Machine-learning estimates for real and hypothetical materials (not simulated directly).

Calculations on Au2SiS3 [Cc] with ML-r2SCANh (remark: without LO-TO splitting) yield a highest phonon wavenumber at q = 0 (without LO–TO splitting) of 576 cm⁻¹.
Calculations on Si28B4C31 [P-43m] with ML-r²SCAN (remark: without LO-TO splitting) yield a highest phonon wavenumber at q = 0 (without LO–TO splitting) of 1003 cm⁻¹.
With ML-HSEsol, we obtain for Cd3ZnS4 [P-43m] (remark: without LO-TO splitting) a highest phonon wavenumber at q = 0 (without LO–TO splitting) of 304 cm⁻¹.
Calculations on NaAlP4O12 [C2/m] with ML-r²SCAN (remark: without LO-TO splitting) yield a highest phonon wavenumber at q = 0 (without LO–TO splitting) of 1348 cm⁻¹.
Calculations on TiNH [Pmmn] with ML-r2SCAN+rVV10 (remark: without LO-TO splitting) yield a highest phonon wavenumber at q = 0 (without LO–TO splitting) of 1872 cm⁻¹.
With ML-r²SCAN, we obtain for BaLa6Mg2Ge6 [P4/mbm] (remark: without LO-TO splitting) a highest phonon wavenumber at q = 0 (without LO–TO splitting) of 228 cm⁻¹.
Calculations on CaV2(HPO4)(PO4)2 [P2_1/c] with ML-r2SCAN+U (remark: without LO-TO splitting) yield a highest phonon wavenumber at q = 0 (without LO–TO splitting) of 2305 cm⁻¹.
Calculations on K3Ba2Ca3Nb6O18F9 [R3m] with ML-r²SCAN (remark: without LO-TO splitting) yield a highest phonon wavenumber at q = 0 (without LO–TO splitting) of 964 cm⁻¹.
With ML-r2SCAN+U, we obtain for TiMnFeCu3O6 [P6_3/mcm] (remark: without LO-TO splitting) a highest phonon wavenumber at q = 0 (without LO–TO splitting) of 737 cm⁻¹.
Calculations on Ga4Sn2O9 [P-3c1] with ML-r2SCAN+U (remark: without LO-TO splitting) yield a highest phonon wavenumber at q = 0 (without LO–TO splitting) of 679 cm⁻¹.
Calculations on ScGaF6 [R-3] with ML-r²SCAN (remark: without LO-TO splitting) yield a highest phonon wavenumber at q = 0 (without LO–TO splitting) of 621 cm⁻¹.
Calculations on Mn2BeSi2O7 [C2/c] with ML-r²SCAN (remark: without LO-TO splitting) yield a highest phonon wavenumber at q = 0 (without LO–TO splitting) of 1067 cm⁻¹.
With ML-HSE, we obtain for Bi3TaO7 [C222_1] (remark: without LO-TO splitting) a highest phonon wavenumber at q = 0 (without LO–TO splitting) of 853 cm⁻¹.
With ML-PBEsol+U, we obtain for Sr2TaIrS2O4 [P-1] (remark: without LO-TO splitting) a highest phonon wavenumber at q = 0 (without LO–TO splitting) of 815 cm⁻¹.
Calculations on TaFe6Ti6 [P6/mmm] with ML-r²SCAN (remark: without LO-TO splitting) yield a highest phonon wavenumber at q = 0 (without LO–TO splitting) of 357 cm⁻¹.
With ML-r2SCAN+rVV10, we obtain for Li5Ga11Sb6SiSe9S3 [P1] (remark: without LO-TO splitting) a highest phonon wavenumber at q = 0 (without LO–TO splitting) of 453 cm⁻¹.